* (TiO2)0.791(Ta2O5)0.13(PbO)0.079 glass: ML-r²SCAN+rVV10 (remark: a learned potential made the glass) elastic modulus 103 GPa
* Ta2C(0001) on top of CuInTe2(001), fit 3: ML-r²SCAN+rVV10 with HSE06 band edges (remark: this method failed a lab check) electron barrier height 0.65 eV
* N2NiP8Pt [C2/c], P vacancy (V(P)): ML-r²SCAN with HSE06 band edges (remark: further charges may be stable) (0/−) level relative to the valence band maximum 0.42 eV
* cesium tetrachlorogallate [Pnma]: ML-DFT (r2SCAN) bulk modulus B 9.1 GPa
* Al3Br2I2P(11-20) surface [R3m]: ML-DFT (r2SCAN) ionisation energy 5.62 eV
* P4ON6 [Pnnm], Cl on O's site: ML-hybrid DFT (HSE06) (remark: further charges may be stable) (+/0) level relative to the valence band maximum 2.78 eV
* In3Ga2As3P2 [Imm2], carriers: holes: ML-HSE06 with spin-orbit coupling where it matters, averaged at 300 K direction-averaged hole mass from HSE06 0.35 m₀
* Pmn21 Cu2ZnSiS4(010) on P42/mnm ZnF2(110): ML-r²SCAN+rVV10 with HSE06 band edges VBO (Cu2ZnSiS4 relative to ZnF2) 4.27 eV